Surrogate-model predictions

At the estimated r2SCAN+rVV10 level, Cmcm TiSi2(010) on I4/mmm La2O2Te(102) (remark: this method failed a lab check: work of separation) shows a work of separation of 1.17 J m-2. At the estimated r2SCAN+rVV10 level, the ScNiBi(110)/As₂Se₃(010) interface shows a work of separation of 1.22 J m-2. According to estimated r2SCAN+rVV10, Ir(001) in contact with W₂C(101) (remark: this method has passed no lab check, and failed one on pairs that react) has a work of separation of 5.38 J m-2. At the estimated r2SCAN+rVV10 level, the Ni₂Si(100)/fcc Co(100) interface shows a work of separation of 4.13 J m-2. According to estimated r2SCAN+rVV10, the Li(110)/HfSiO₄(110) interface (remark: this method failed a lab check: work of separation) has a work of separation of 1.38 J m-2. According to estimated r2SCAN+rVV10, the WB(001)/Rb₂O(111) interface (remark: this method failed a lab check: work of separation) has a work of separation of 0.63 J m-2. At the estimated r2SCAN+rVV10 level, the Al(100)/K₂Pt(110) interface (remark: this method failed a lab check: work of separation) shows a work of separation of 1.76 J m-2. According to estimated r2SCAN+rVV10, the MnAs(101̄0)/ScRh₃(100) interface has a work of separation of 3.25 J m-2.